## Co8B2O [C2/m, monoclinic]
ML-DFT-r2SCAN results
universal anisotropy index: 0.8

## Fe4S [Pmmm]
ML-DFT-r2SCAN results
universal anisotropy index: 2.2

## Na3P11 [Pbcn, orthorhombic]
ML-r²SCAN+rVV10 results
universal anisotropy index: 1.1

## AuPt18Pd3Ga2Zn6 [I-4m2, tetragonal]
ML-DFT-r2SCAN results
universal anisotropy index: 0.4

## AlBiSc2O6 [P21/c, monoclinic]
ML-DFT-r2SCAN results
universal anisotropy index: 0.28

## Ge2TeS6 [P21]
ML-r²SCAN+rVV10 results
universal anisotropy index: 2.3

## GaZn2Pt [C2/m, monoclinic]
ML-DFT-r2SCAN results
universal anisotropy index: 1.3

## BaSc5Se4 [I4/m]
ML-DFT-r2SCAN results
universal anisotropy index: 0.8